Estimates, from a fitted model

For each compound: ML-estimated direct gap [eV]; ML-estimated energy gap [eV]; ML-estimated melting point [K]; ML-estimated highest phonon frequency [cm⁻¹]
lutetium(III) telluride (R-3m, No. 166) 1.54 1.33 1841 153
Ca2GeTe4 0.98 0.87 1189 259
Ca0.54Sr0.46Ti0.995Mn0.005O3 3.82 3.24 2116 793
In1.99P0.01S3 2.52 2.18 1281 378
SrTe3 0.89 0.64 1059 154
TaCu2BaS4 2.62 2.50 1348 420
Al3Cs12Sb6P 1.32 1.19 846 363
EuRb2SiSe5 1.10 1.49 1115 421
Sn2Ag2Ba3O8 3.01 2.79 1620 648
AgScMgS3 2.53 2.31 1449 356
Sr0.8Eu0.2TmAgSe3 2.18 2.04 1519 189
Fe2DyBr4 1.88 1.87 950 265
Rb2AgBiI3.32Br2.68 (Fm-3m, No. 225) 2.26 2.00 773 169
GeSe0.18S0.82 1.50 1.45 869 309
SeS2 2.65 2.21 401 430
TiAg8O6 (Pna21) 1.57 1.54 1112 619
Al1.85Fe0.15Se3 2.23 2.47 1398 414
GeS0.53Te0.47 (Pnma, No. 62) 0.98 0.90 841 279
Be2GeS3 2.78 2.43 1252 601
CoZn4S5 2.71 2.72 1667 355
Li6Ag3SbTe3Se3 1.44 1.15 978 341
cesium selenide 3.10 3.26 919 102
Bi2NaF7 (Fd-3m, No. 227) 6.27 4.52 910 458
ZrNa2S3 2.82 2.80 1401 330